Estimated by a model fitted to DFT

beta-gallium oxide (C2/m, No. 12), $\mathrm{Na_{i}}$–$\mathrm{Va_{Ga}}$ center
functional: surrogate HSE06 hybrid DFT
E$_{bind}$ (($\mathrm{Va_{Ga}}$-$\mathrm{Na_{i}}$)′ from $\mathrm{Va_{Ga}}$′′ + $\mathrm{Na_{i}}^{•}$, energy cost of separating the pair): 2.32 eV

HfZrO4 (Pc), Mn on Hf's site next to interstitial H, an ordered alloy
functional: ML-HSE06 hybrid DFT
remark: shallow levels aren't counted
trap depth E$_c$ − E$_t$ (0/-): 2.98 eV

θ-alumina (C2/m, No. 12), migration of the Te interstitial, q=+6
functional: ML-predicted r2SCAN meta-GGA
migration barrier: 3.14 eV

3C-silicon carbide (F-43m, No. 216), diffusion of Si-site Cl via Si vacancies, q=-1
functional: ML-r2SCAN meta-GGA
migration barrier: 4.56 eV

bixbyite indium oxide (Ia-3, No. 206), $\mathrm{Va_{O}}$–$\mathrm{Be_{In}}$ center
functional: ML-predicted HSE06 hybrid DFT
E$_{bind}$ (neutral defects, energy cost of separating the pair): 3.12 eV

cubic diamond (carbon), $\mathrm{F_{i}}$–$\mathrm{Va_{C}}$ center
functional: ML-HSE06 hybrid DFT
remark: shallow levels aren't counted
trap level E$_t$ − E$_v$ (2-/3-): 4.9 eV

boron nitride (F-43m, No. 216), $\mathrm{W_{B}}$–$\mathrm{Mg_{B}}$ center
functional: ML-HSE06 hybrid DFT
remark: shallow levels aren't counted
trap level E$_t$ − E$_v$ (+/0): 3.18 eV

w-aluminum nitride, $\mathrm{Fe_{i}}$–$\mathrm{Mo_{Al}}$ center
functional: estimated HSE06 hybrid DFT
remark: shallow levels aren't counted
trap level E$_t$ − E$_v$ (2+/+): 2.33 eV